Predictions of a model fitted to DFT for possibly hypothetical materials.

Calculations on C₂H₈Mn₃O₁₀S₂ [P2₁/c] with ML-r2SCAN+rVV10 yield a K/G of 2.00.

Calculations on Bi₂SmO₄Br [P1] with ML-DFT-r2SCAN yield a K/G of 1.87.

With ML-DFT-r2SCAN, we obtain for Ba4La2Zn6Sn3 [Cmmm] a K/G of 1.62.

With ML-DFT-r2SCAN, we obtain for Rh₈Eu₃B₆ [Fmmm] a K/G of 1.90.

With ML-DFT-r2SCAN, we obtain for Nb2Rh4Zn3 [C2/m] a K/G of 2.90.

With ML-DFT-r2SCAN, we obtain for Ga₃AuLa₂ [Cmcm] a K/G of 1.85.

With ML-DFT-r2SCAN, we obtain for Ir₂La₃Si₂ [Cmcm] a K/G of 2.51.

With ML-DFT-r2SCAN, we obtain for Ta5Fe5Ge2Pt5Rh3 [I-4m2] a K/G of 2.86.